# Learned estimates of DFT results for known or invented materials (not simulated directly)

With ML-r2SCAN, we obtain for lanthanum orthoantimonate (space group P21/c) (at 300 K) an isotopically pure lattice thermal conductivity of 3.4 W/(m K).
With ML-r2SCAN+rVV10, we obtain for Rb4Zr18Tl6C3I46 (space group P-1) a predicted VBM–CBM gap of 0.64 eV.
Calculations on PrCN2 (space group P4/nmm) with ML-r2SCAN yield a formation energy of -0.90 eV per atom.
Calculations on cubic lanthanum monoselenide (100)/bcc molybdenum(100) with ML-r2SCAN+rVV10 (remark: this method failed a lab check) yield a work of interfacial separation of 2.12 J m⁻².